# ML estimates for known or invented materials (not calculations)

ML-r2SCAN with HSE06's shift predicts that amorphous Si87Zr13 oxynitride with 12% N (remark: a learned potential made the glass; this method failed a lab check) has an estimated Tauc gap of 5.02 eV.
ML-r2SCAN+rVV10 gives a neutral Se vacancy in Sr6Ca3Te6SeO2 [Immm] (Se-rich) a defect formation energy of 5.29 eV.
ML-r2SCAN+rVV10 with HSE06 band edges predicts that P63/mmc V2AlC(0001) on Pnma GdAlO3(100) (remark: this method failed a lab check; 4f levels left out) has an electron barrier of 2.39 eV.
ML-r2SCAN+rVV10 predicts that AgGaSe4Si [I-4, No. 82] (remark: without LO-TO splitting) has a top optical phonon of 416 cm⁻¹.
ML-DFT-r2SCAN gives the (010) surface of tantalum osmium boride (Ta3Os2B2) [Cmmm, No. 65] a surface energy of 3.12 J/m².
ML-DFT-r2SCAN gives lanthanum gold germanide (La2Au2Ge3) [Cmcm, No. 63] a shear modulus of 40.9 GPa.
ML-r2SCAN+rVV10 predicts that Pnma SrSnO3(010) on F-43m CuI(110) (remark: this method failed a lab check) has a work of separation of 0.62 J/m².
ML-r2SCAN+U predicts that a neutral O vacancy in Na2NiGeO4 [Pc] (O-rich) has a defect formation energy of 3.95 eV.